Estimates, from a fitted model

Each compound, then its ML-estimated volume modulus [gigapascals]
La0.04Tb0.96 39
Fe2.925Y0.081Mg0.069Mn1.52Sr0.38Si3O12 140
CaAl0.08Ti0.92Si 65
SiC1.017O0.0008B0.0142 210
CdGa2As2Se7 29
AlMg3 44